Machine-learning estimates, not calculations

{"compound": "L12 ThRh3(111)/rock-salt TbAs(100) stack", "method": "ML-estimated r2SCAN+rVV10", "work of separation W_sep [J/m2]": 2.5}
{"compound": "tetragonal VNi3(001)/tetragonal MgF2(100) stack", "method": "ML-estimated r2SCAN+rVV10", "remark": "this method failed a lab check: work of separation", "work of separation W_sep [J/m2]": 0.71}
{"compound": "orthorhombic SrNbO3(010)/marcasite-type NiSb2(110) stack", "method": "ML-estimated r2SCAN+rVV10", "work of separation W_sep [J/m2]": 1.81}
{"compound": "hexagonal Ti(0001)/CsCl-type SmRh(100) stack", "method": "ML-estimated r2SCAN+rVV10", "work of separation W_sep [J/m2]": 4.93}
{"compound": "fcc Pt(110)/monoclinic ZrSe3(001) stack", "method": "ML-estimated r2SCAN+rVV10", "remark": "this method failed a lab check: work of separation", "work of separation W_sep [J/m2]": 1.81}
{"compound": "tetragonal Ti2N(110)/cubic AgBr(111) stack", "method": "ML-estimated r2SCAN+rVV10", "remark": "this method failed a lab check: work of separation", "work of separation W_sep [J/m2]": 2.82}
{"compound": "Fddd Sc2Se3(001) on Fm-3m NaI(110)", "method": "ML-estimated r2SCAN+rVV10", "work of separation W_sep [J/m2]": 0.44}
{"compound": "tetragonal Sr2TiO4(001)/cubic KMgF3(100) stack", "method": "ML-estimated r2SCAN+rVV10", "work of separation W_sep [J/m2]": 1.98}
{"compound": "γ-Sr2GeSe4(010)/rhombohedral GeSb2Te4(0001) stack", "method": "ML-estimated r2SCAN+rVV10", "work of separation W_sep [J/m2]": 0.31}
{"compound": "P21/c LaTaO4(001) on R-3m NaLuS2(10-14)", "method": "ML-estimated r2SCAN+rVV10", "work of separation W_sep [J/m2]": 1.03}
{"compound": "tetragonal CuAl2(110)/hexagonal Ru(10-11) stack", "method": "ML-estimated r2SCAN+rVV10", "work of separation W_sep [J/m2]": 4.99}
{"compound": "tetragonal TeO2(110)/scheelite CaWO4(112) stack", "method": "ML-estimated r2SCAN+rVV10", "work of separation W_sep [J/m2]": 0.79}
{"compound": "monoclinic Ga2O3(100)/cubic RbH(100) stack", "method": "ML-estimated r2SCAN+rVV10", "work of separation W_sep [J/m2]": 0.67}
{"compound": "I4/mcm W5Si3(100) on P4/nmm BaHI(001)", "method": "ML-estimated r2SCAN+rVV10", "remark": "this method failed a lab check: work of separation", "work of separation W_sep [J/m2]": 0.64}
{"compound": "Ibam SiSe2(010) on Pnma LaYO3(001)", "method": "ML-estimated r2SCAN+rVV10", "work of separation W_sep [J/m2]": 0.4}
{"compound": "monoclinic HfTe3(001)/pyrite-type CuS2(100) stack", "method": "ML-estimated r2SCAN+rVV10", "work of separation W_sep [J/m2]": 0.32}
{"compound": "orthorhombic CuTe(001)/cubic Ba3SnO(100) stack", "method": "ML-estimated r2SCAN+rVV10", "work of separation W_sep [J/m2]": 1.35}
{"compound": "hexagonal Ru(10-11)/cubic ZnS(100) stack", "method": "ML-estimated r2SCAN+rVV10", "remark": "this method failed a lab check: work of separation", "work of separation W_sep [J/m2]": 2.49}
{"compound": "bcc V(110)/cubic KBr(110) stack", "method": "ML-estimated r2SCAN+rVV10", "remark": "this method failed a lab check: work of separation", "work of separation W_sep [J/m2]": 0.52}
{"compound": "Fm-3m Ir(110) on P42/nmc ZrO2(001)", "method": "ML-estimated r2SCAN+rVV10", "remark": "this method failed a lab check: work of separation", "work of separation W_sep [J/m2]": 1.84}
{"compound": "R32 Ni3S2(10-11) on Fd-3m ZrW2(111)", "method": "ML-estimated r2SCAN+rVV10", "work of separation W_sep [J/m2]": 3.78}
{"compound": "hexagonal SrPd5(10-10)/rhombohedral MgPSe3(0001) stack", "method": "ML-estimated r2SCAN+rVV10", "remark": "this method failed a lab check: work of separation", "work of separation W_sep [J/m2]": 1.14}
{"compound": "film of TiAl(101) on MgF2(101)", "method": "ML-estimated r2SCAN+rVV10", "remark": "this method failed a lab check: a work of adhesion's change between two substrates", "work of separation W_sep [J/m2]": 0.64}
{"compound": "orthorhombic NiSi(111)/hexagonal NbN(10-10) stack", "method": "ML-estimated r2SCAN+rVV10", "work of separation W_sep [J/m2]": 2.49}